Compound	Space group	Functional	Result
(041)-oriented orthorhombic Ti3Ir2Cu surface	Cmmm	ML-BEEF-vdW, on RPBE's structures	S adsorption energy (BEEF-vdW) -2.9 eV
(210)-oriented cubic Pd7Au surface	Fm-3m	ML-RPBE	RPBE adsorption energy of H -0.4 eV